Surrogate-model predictions

titanium aluminide (110) [P4/mmm]/gallium arsenide (100) [F-43m] by ML-r²SCAN+rVV10 (remark: this method failed a lab check: work of separation) → ideal work of separation (W<sub>sep</sub>) 2.43 J m⁻²
nickel monoboride (111) [Cmcm]/cesium fluoride (100) [Fm-3m] by ML-r²SCAN+rVV10 (remark: this method failed a lab check: work of separation) → ideal work of separation (W<sub>sep</sub>) 0.35 J m⁻²
LaZn(110) [Pm-3m]/iron platinum (001) [P4/mmm] by ML-r²SCAN+rVV10 → ideal work of separation (W<sub>sep</sub>) 3.5 J m⁻²
zirconium digermanide (001) [Cmcm]/TaMoN(001) [P4/nmm] by ML-r²SCAN+rVV10 → ideal work of separation (W<sub>sep</sub>) 1.55 J m⁻²